Estimated by a model fitted to DFT

Q: What does ML-estimated r2SCAN+rVV10 give for the B1 ThSe(100)/orthorhombic Ba3P4(100) interface (remark: this method failed a lab check: work of separation)?
A: The interfacial work of separation is 0.98 J m-2.

Task: estimate the ML-estimated r2SCAN+rVV10 result for the cubic GaAs(110)/tetragonal Ba2ZnN2(001) interface.
Answer: interfacial work of separation 0.66 J m-2

Task: estimate the ML-estimated r2SCAN+rVV10 result for Re(0001)/NbSi2(11−21) (remark: this method has passed no lab check, and failed one on pairs that react).
Answer: interfacial work of separation 4.77 J m-2

Task: estimate the ML-estimated r2SCAN+rVV10 result for the tetragonal Ta3B2(110)/monoclinic LaTaO4(100) interface (remark: this method failed a lab check: work of separation).
Answer: interfacial work of separation 1.81 J m-2

Task: estimate the ML-estimated r2SCAN+rVV10 result for the tetragonal AgTcO4(101)/tetragonal CsN3(100) interface.
Answer: interfacial work of separation 0.63 J m-2

Task: estimate the ML-estimated r2SCAN+rVV10 result for the cubic RbF(100)/sulvanite-type Cu3VSe4(100) interface.
Answer: interfacial work of separation 0.6 J m-2

Q: What does ML-estimated r2SCAN+rVV10 give for P63/mmc Co(0001) on R-3m TlBiTe2(0001) (remark: this method failed a lab check: work of separation)?
A: The interfacial work of separation is 0.65 J m-2.

Q: What does ML-estimated r2SCAN+rVV10 give for the layered LiNbO2(0001)/cubic NaBr(100) interface?
A: The interfacial work of separation is 0.49 J m-2.

Q: What does ML-estimated r2SCAN+rVV10 give for the orthorhombic TiSi(110)/rhombohedral ScBO3(10-14) interface (remark: this method failed a lab check: work of separation)?
A: The interfacial work of separation is 1.25 J m-2.

Task: estimate the ML-estimated r2SCAN+rVV10 result for Cmcm YSi(111) on Pm-3m SrTiO3(100) (remark: this method failed a lab check: work of separation).
Answer: interfacial work of separation 1.39 J m-2

Q: What does ML-estimated r2SCAN+rVV10 give for Pm-3n V3Sn(111) on R-3m NaYS2(0001) (remark: this method failed a lab check: work of separation)?
A: The interfacial work of separation is 1.08 J m-2.

Q: What does ML-estimated r2SCAN+rVV10 give for Fd-3m HfMo2(111) on Pmc21 AlGaN2(010) [wurtzite (10-10)] (remark: this method failed a lab check: work of separation)?
A: The interfacial work of separation is 3.35 J m-2.

Task: estimate the ML-estimated r2SCAN+rVV10 result for Ni(111)/LaScO3(010) (remark: this method failed a lab check: a work of adhesion's change between two substrates).
Answer: interfacial work of separation 1.44 J m-2

Q: What does ML-estimated r2SCAN+rVV10 give for P-3m1 SnSe2(0001) on R-3m RbErO2(0001)?
A: The interfacial work of separation is 0.4 J m-2.

Task: estimate the ML-estimated r2SCAN+rVV10 result for TiN(001)/HfN(110) (remark: this method has passed no lab check, and failed one on pairs that react).
Answer: interfacial work of separation 2.44 J m-2

Q: What does ML-estimated r2SCAN+rVV10 give for the B1 HoS(100)/face-centered cubic Al(111) interface?
A: The interfacial work of separation is 1.23 J m-2.